Rough figures, taken from calculations and perturbed at random

Compound	Space group	Case	Functional	Transition level (-/3-) below Ec [eV]
monoclinic HfO2	P21/c	Ba on Hf's site next to F on O's site	approximate hybrid DFT (HSE06)	0